Estimates from a network trained on simulations for known or invented materials (not first-principles results).

With ML-r2SCAN+rVV10, we obtain for Ba3Sr3Hg2Sb4O2 (P1) (remark: without LO-TO splitting) a maximum zone-center phonon frequency (no LO-TO splitting) of 344 cm^-1.

With ML-r2SCAN, we obtain for Si and Cu on each other's sites in VCuSi2 (I-4m2) (charge: 0) a defect formation energy E_form of a closely spaced antisite pair of 1.4 eV.

With ML-r2SCAN+rVV10, we obtain for the Al(100)/ZnPdF6(0001) interface, fit 2 (remark: this method failed a lab check) a work per unit area to separate the interface into two free surfaces of 6.0 J/m².

With an ML model of the study of adsorption in HSE06+D4 (starting from r2SCAN's structures), we obtain for the (101) surface of Ru5GaGe4 (P4/mmm) a CO adsorption energy (HSE06+D4) of -2.1 eV.

With ML-r2SCAN, we obtain for Ba2Pt3O8 (C2/m) a bulk modulus of 113 GPa.

With ML-r2SCAN+U on a learned potential's paths, we obtain for V_Zn migration in zinc silicate (Zn2SiO4) (Pnma) (ion charge: 2, path: the easiest) an activation energy for migration of 0.8 eV.

With ML-r2SCAN+rVV10, we obtain for monolayer PbI2 on Bi(0001) an ideal work of separation (unrelaxed) of 0.2 J/m².

With ML-r2SCAN+rVV10, we obtain for the NiI2 bilayer (remark: this method failed a lab check) an energy per unit area required to separate the layers of 0.23 J/m².